Machine-learning estimates, not calculations

Q: What does surrogate HSE06 give for a nearest-neighbor pair of substitutional Br on the O sublattice and Be substituting for Al in α-Al2O3?
A: The binding energy with the Fermi level at the valence band's top is 1.01 eV.

Task: estimate the estimated HSE result for vanadium at an interstitial site paired with a B atom occupying a Hf lattice site in monoclinic hafnium(IV) oxide (remark: shallow levels aren't counted).
Answer: (4+/3+) defect level above the top of the valence band 0.08 eV

Q: What does ML-estimated HSE06 give for a carbon interstitial paired with a potassium interstitial in 4H-SiC?
A: The binding energy when E_F lies at the valence band's top is -0.68 eV.

Task: estimate the surrogate HSE06 result for Al on Si's site next to Zn on Si's site in silicon.
Answer: equilibrium binding energy at the conduction band's bottom -0.46 eV

Q: What does surrogate HSE06 give for interstitial Fe paired with interstitial Ga in wurtzite GaN?
A: The binding energy (positive if they attract) (between neutral defects) is 0.96 eV.

Task: estimate the estimated HSE06 result for a single As atom replacing C and the Pd-on-C substitution side by side in diamond.
Answer: binding energy (positive if they attract) (Fermi level at the conduction band's bottom) 2.99 eV

Q: What does ML-estimated HSE06 give for a complex of an As_N substitution and an extra, interstitial hydrogen atom in wurtzite AlN (space group P63mc) (remark: shallow levels aren't counted)?
A: The transition level above valence band (+3/+2) is 0.26 eV.

Task: estimate the estimated HSE06 result for the first-neighbour pair formed by the Re_Cd substitutional defect and the Hf_Cd substitutional defect in zinc-blende CdTe (space group F-43m) (remark: shallow levels aren't counted).
Answer: ε(+3/+2) referenced to the valence band edge 0.67 eV

Q: What does ML-predicted HSE06 give for interstitial ruthenium diffusion in InGaAs2 (space group P-4m2) (ordered zinc-blende, charge +1)?
A: The migration barrier is 0.64 eV.

Q: What does ML-estimated HSE06 give for a nearest-neighbor pair of an extra, interstitial lithium atom and copper in place of one silicon atom in α-quartz SiO2 (space group P3221) (remark: shallow levels aren't counted)?
A: The E(-1/-2) − E_VBM is 4.39 eV.

Q: What does estimated r2SCAN give for the Mo_Zr–V_Zr complex, q = -2 in ZrO2 (space group P42/nmc) (tetragonal)?
A: The migration barrier is 3.39 eV.

Task: estimate the surrogate HSE06 result for a vacancy of O next to interstitial Na in cubic In2O3.
Answer: binding energy (Fermi level at the host's own trapped hole's level) -0.65 eV

Q: What does ML-predicted HSE06 give for the Sc_Si-V_Ge complex in SiGe, ordered as zinc blende (the real alloy is random)?
A: The binding energy with pair and constituents neutral is 1.53 eV.

Q: What does estimated HSE06 give for substitutional Mg on the In sublattice next to an extra, interstitial Cl atom in zinc-blende InP (space group F-43m) (remark: shallow levels aren't counted)?
A: The ε(0/-2) − E_V is 1.24 eV.

Task: estimate the ML-estimated r2SCAN result for interstitial Ag atoms in the 0 charge state in BAs (space group F-43m) (zinc-blende).
Answer: migration barrier 1.04 eV

Q: What does surrogate HSE06 give for Lu substituting for La and Ge occupying one La site on neighbouring sites in rhombohedral LaAlO3 (space group R-3c) (remark: shallow levels aren't counted)?
A: The +2/+1 thermodynamic level (from VBM) is 0.2 eV.

Q: What does ML-HSE06 give for one Zn atom in place of a host Sn atom adjacent to the C_i defect in litharge-type SnO?
A: The stabilization energy of the pair in Zn_Sn(-2) + C_i(+2) → Zn_Sn–C_i(0) is 1.94 eV.

Q: What does ML-HSE06 give for the 1NN complex of an interstitial Li atom with C occupying one Si site in β-Si3N4 (remark: shallow levels aren't counted)?
A: The E(-1/-3) − E_VBM is 4.8 eV.

Task: estimate the ML-estimated HSE06 result for the 1NN complex of one Zr atom in place of a host Zn atom with the Cl_O substitutional defect in wurtzite ZnO.
Answer: binding energy in the neutral charge state -1.27 eV

Task: estimate the ML-predicted HSE06 result for the S_As-Sc_Al pair in zinc-blende AlAs (remark: shallow levels aren't counted).
Answer: +1/0 charge-state transition energy above the VBM 2.05 eV

Task: estimate the ML-estimated HSE06 result for silver replacing a titanium atom next to a H_i interstitial in rutile TiO2 (space group P42/mnm) (remark: shallow levels aren't counted).
Answer: +1/0 thermodynamic level below the CBM 2.86 eV

Q: What does ML-estimated HSE06 give for a nearest-neighbor pair of Re in place of one Zr atom and Mg on the Hf site in HfZrO4 (space group Pc) (an ordered alloy)?
A: The pair binding energy at total charge -5 is -0.67 eV.

Q: What does estimated HSE06 give for Hf at a site normally held by Mo and the Cl-on-S substitution on neighbouring sites in 2H-MoS2 (space group P63/mmc) (remark: shallow levels aren't counted)?
A: The energy of the 0/-1 transition below the conduction band bottom is 1.28 eV.

Task: estimate the ML-predicted r2SCAN result for the +2 state of Mo_int in WSe2 (space group P63/mmc) (bulk 2H).
Answer: migration energy 1.33 eV

Task: estimate the ML-HSE06 result for the La_Y substitutional defect in the first coordination shell of an interstitial Co atom in bixbyite Y2O3 (remark: shallow levels aren't counted).
Answer: location of ε(0/-1) above the valence band edge 5.13 eV